# Approximate values from a learned model (not simulated directly)

When hexagonal Hf2VGeC2 (P6_3/mmc, hexagonal) is calculated with ML-r2SCAN, the modulus of rigidity is 124 GPa.